Calculated results with some random noise added

approximate HSE06 predicts that the V_O defect adjacent to N substituting for O in bixbyite Y2O3 has a binding energy associated with N_O(-1) + v_O(-1) → N_O–v_O(-2) of -0.28 eV.

approximate HSE06 predicts that one La atom in place of a host Hf atom with substitutional Y on the Hf site as its nearest neighbour in hafnon, HfSiO4 (remark: a lower state of La_Hf–Y_Hf(+1) may be missing) has a (+1/0) level measured from the valence band maximum of 0.31 eV.